Compound; Space group; Case; Theory; Result
CdCa3O4; #31; at 300 K; ML-r2SCAN meta-GGA; κ_lat without phonon-isotope scattering 12.2 W/m·K
BaAgScO3; P21/m; at 300 K; ML-r2SCAN meta-GGA; κ_lat without phonon-isotope scattering 3.6 W/m·K
CaMg3Te2Se4S6O24; P1; temperature: 300; ML-r2SCAN meta-GGA; lattice contribution to the thermal conductivity at room temperature (directional average, single isotope per element, r2SCAN + BTE) 1.18 W/m·K
Cd4TeSe2S; #121; at 300 K; ML-r²SCAN+rVV10; κ_lat without phonon-isotope scattering 4.1 W/m·K
Li2EuTiO4; #152; at 300 K; ML-r2SCAN meta-GGA; κ_lat without phonon-isotope scattering 4.0 W/m·K
SrV2SiO8; #147; at 300 K; ML-r2SCAN meta-GGA; κ_lat without phonon-isotope scattering 2.31 W/m·K
CsScBeS4; #2; -; ML-r2SCAN meta-GGA; lattice contribution to the thermal conductivity at room temperature (directional average, single isotope per element, r2SCAN + BTE) 1.62 W/m·K
Sr4CdF10; #87; at 300 K; ML-r2SCAN meta-GGA; κ_lat without phonon-isotope scattering 3.9 W/m·K
LiInAl4S8; #216; -; ML-r²SCAN+rVV10; lattice contribution to the thermal conductivity at room temperature (directional average, single isotope per element, r2SCAN + BTE) 7.3 W/m·K
Cs2KScCl6; #225; -; ML-r²SCAN+rVV10; lattice contribution to the thermal conductivity at room temperature (directional average, single isotope per element, r2SCAN + BTE) 0.54 W/m·K
ScInHfS5; #5; at 300 K; ML-r²SCAN+rVV10; κ_lat without phonon-isotope scattering 3.3 W/m·K
KNbTe2; #160; temperature: 300; ML-r²SCAN+rVV10; lattice contribution to the thermal conductivity at room temperature (directional average, single isotope per element, r2SCAN + BTE) 4.2 W/m·K
Zn3SSe2; Cc; -; ML-r2SCAN meta-GGA; lattice contribution to the thermal conductivity at room temperature (directional average, single isotope per element, r2SCAN + BTE) 15.4 W/m·K
MgZn3Se4; P-43m; at 300 K; ML-r2SCAN meta-GGA; κ_lat without phonon-isotope scattering 13.7 W/m·K
calcium monotelluride (CaTe); #186; -; ML-r²SCAN+rVV10; lattice contribution to the thermal conductivity at room temperature (directional average, single isotope per element, r2SCAN + BTE) 3.08 W/m·K
Cs6Sc4Si3Ge3Te18; P21/c; temperature: 300; ML-r²SCAN+rVV10; lattice contribution to the thermal conductivity at room temperature (directional average, single isotope per element, r2SCAN + BTE) 0.318 W/m·K